Properties predicted by machine learning for real and hypothetical materials

Task: estimate the ML-r2SCAN+rVV10 result for CaMg2As2(0001) on top of BaS(100) (remark: this method failed a lab check).
Answer: separation work 0.66 J m-2